These calculated values have been blurred a little, so none is exact

At the approximate HSE06 level, the Mn_Ga-Ga_i pair in wurtzite GaN (remark: Mn_Ga–Ga_i(+2) has rearranged away from the named sites) shows a pair binding energy for a Fermi level at mid-gap of 3.12 eV.

According to approximate HSE06, a single Ge atom replacing Si and substitutional As on the Si site on neighbouring sites in 4H-SiC has a binding energy with pair and constituents neutral of -0.08 eV.

According to approximate r2SCAN, S atom at an interstitial site carrying total charge +2 in polar orthorhombic HfO2 has a migration barrier (along [0 0 1]) of 0.78 eV.

According to approximate HSE06, the In interstitial [+1] in hafnon, HfSiO4 has a hopping barrier for long-range diffusion (along [0 0 1]) of 0.04 eV.